Throughout this document, values are a machine-learned model's estimates of what the named functional would produce, not calculations or measurements. Some random noise has been added.

In ML-r2SCAN+rVV10, the work of separation after relaxation associated with the RuAl(110)/VC(110) (rock salt type) interface after the addition of oxygen at a dose of 8.3e14 cm^-2 (remark: this method has passed no lab check, and failed one on pairs that react) is 2.3 J m-2.
The bulk-to-interface segregation energy obtained with ML-r2SCAN meta-GGA for a single tellurium atom replacing Si where a-Hf$_{0.6}$Mg$_{0.4}$O$_{1.6}$ meets Si(001) (remark: an idealized interface; a learned potential made the glass) is -0.59 eV.
Density functional theory with ML-r2SCAN+rVV10 puts the interfacial work of separation for the Al(001)/TiO$_{2}$(110) (rutile structure) junction incorporating 4.2 fluorine atoms per square nanometre (remark: this method failed a lab check: a work of adhesion's change between two substrates) at 1.7 J m-2.
For the interface segregation energy (referenced to the dopant inside the semiconductor, negative if the best interface site attracts it) for the chromium interstitial at the plane of contact between Hf and Si(001) (remark: an idealized interface), the ML-r2SCAN meta-GGA value is -1.6 eV.
Note that the ML-HSE06 hybrid DFT complex binding energy for neutral pair from neutral constituents (isolated defects minus complex) for As on Si's site next to Fe on Si's site in diamond cubic Si (Fd-3m) is 2.06 eV.
For the E_bind for neutral defects (positive if bound) of a nearest-neighbor Br_{Te}–Si_{Te} pair in zinc telluride (F-43m), ML-HSE06 hybrid DFT yields 1.6 eV.
The short answer is that the ML-r2SCAN+rVV10 relaxed work of separation for a film of CoAl(110) on MgO(001) (rock salt type) with nitrogen at an areal density of 13.3 nm^-2 at the interface (remark: this method failed a lab check: a work of adhesion's change between two substrates) is 1.8 J m-2.
Density functional theory with ML-HSE06 hybrid DFT puts the binding energy (positive if they attract) (between neutral defects) for a complex of barium replacing tin and an interstitial scandium atom in α-SnO at 0.74 eV.
Next is an interface holding hydrogen at 0.60 monolayer coverage between Nb(110) and Al$_{2}$O$_{3}$(11$\bar{2}$0) (corundum structure) (remark: this method failed a lab check: a work of adhesion's change between two substrates), where ML-r2SCAN+rVV10 puts the relaxed interfacial work of separation at 1.79 J m-2.
Next is P on O's site next to Pd on Hf's site in monoclinic HfO2 (P21/c), where ML-HSE06 hybrid DFT puts the E_bind for neutral defects (positive = bound) at 4.2 eV.
Estimated best-site segregation energy for the a-Hf$_{2}$La$_{2}$O$_{7}$/Si(001) interface with an extra cobalt atom between lattice sites (remark: an idealized interface; a learned potential made the glass) (ML-r2SCAN meta-GGA): -0.2 eV.
